Approximate values: calculated results with some random noise added.

When vacancy-assisted diffusion of substitutional cobalt on iridium sites in Ir (Fm-3m, no. 225, fcc) is treated with approximate r2SCAN, the Eb(sol–vac) (attraction positive) is about -0.1 eV.
The Eb(sol–vac) (attraction positive) obtained with approximate r2SCAN for vacancy-assisted diffusion of substitutional chromium on aluminum sites in Al (Fm-3m, no. 225, fcc) (remark: The lowest form has the vacancy as far from the guest as the definition allows, so they may repel, and be kept together only by the definition) is about 0.1 eV.
In this work, the Eb(sol–vac) (attraction positive) for vacancy-assisted diffusion of substitutional silicon on silver sites in Ag (Fm-3m, no. 225, fcc) at the approximate r2SCAN level is 0.12 eV.
Next is Co migration by the vacancy mechanism in Cu (Fm-3m, fcc, on Cu's site, paired with a vacancy of Cu), where approximate r2SCAN puts the Eb(sol–vac) (attraction positive) at 0.0 eV.
The entry for vacancy-assisted diffusion of substitutional palladium on iridium sites in Ir (Fm-3m, no. 225, fcc) records the approximate r2SCAN Eb(sol–vac) (attraction positive) as 0.04 eV.
For vacancy-assisted diffusion of substitutional germanium on tungsten sites in W (Im-3m, no. 229, bcc), we find the approximate r2SCAN Eb(sol–vac) (attraction positive) to be about 0.59 eV.
Here the Eb(sol–vac) (attraction positive) for Ta migration by the vacancy mechanism in W (Im-3m, bcc, on W's site, paired with a vacancy of W) is given by approximate r2SCAN as about 0.1 eV.
As for vacancy-assisted diffusion of substitutional tin on niobium sites in Nb (Im-3m, no. 229, bcc), the Eb(sol–vac) (attraction positive) with approximate r2SCAN comes out at 0.41 eV.
